Within ML-r2SCAN+rVV10 with HSE06 band edges, orthorhombic Bi$_{2}$TeO$_{5}$(100) on a cubic Ge(100) substrate is found to have a valence band step from Ge to Bi$_{2}$TeO$_{5}$ of -2.72 eV.
Within ML-r2SCAN+rVV10 with HSE06 band edges, Fd-3m La2Zr2O7(110) on I-42d CuBS2(101) is found to have a valence band step from CuBS$_{2}$ to La$_{2}$Zr$_{2}$O$_{7}$ of -2.12 eV.
R-3c LaAlO3(10-14) on P212121 BaSiO3(001) was studied in ML-r2SCAN+rVV10 with HSE06 band edges, where its valence band step from BaSiO$_{3}$ to LaAlO$_{3}$ equals 0.56 eV.
β-PbF$_{2}$(110) on a trigonal SiO$_{2}$(10-10) substrate was studied in ML-r2SCAN+rVV10 with HSE06 band edges, where its valence band step from SiO$_{2}$ to PbF$_{2}$ equals 1.06 eV.